Estimated by a model fitted to DFT

At the ML-predicted r²SCAN+rVV10 level, a KAgO(101)/Mg₂PN₃(100) junction shows an interface separation energy of 0.83 J/m^2. According to ML-predicted r²SCAN+rVV10, a NbFeSb(110)/Li₂S(110) junction has an interface separation energy of 1.42 J/m^2.